Values estimated by a neural network for possibly hypothetical materials (not simulated directly).

formula & space group & method & result \\
\hline
SiNi$_{4}$P$_{2}$O$_{11}$ & P$\bar{3}$1m & ML-r2SCAN+U & G-modulus 83 GPa \\
inverse perovskite La$_{3}$SnN & - & ML-r2SCAN+rVV10 & predicted band gap E$_{g}$ 0.0 eV \\